Surrogate-model predictions

lanthanum indate (110) with a Ti₂GaN (0001) overlayer | estimated r2SCAN+rVV10 (remark: this method failed a lab check: work of separation) | work of separation 3.9 J/m²